Formula & Functional & Remark & Refractive index at 633 nm \\
\hline
amorphous silicon zirconium oxide (Si$_{0.97}$Zr$_{0.03}$O$_2$) & ML-r2SCAN with HSE06's shift & a learned potential made the glass; this method failed a lab check & 1.48 \\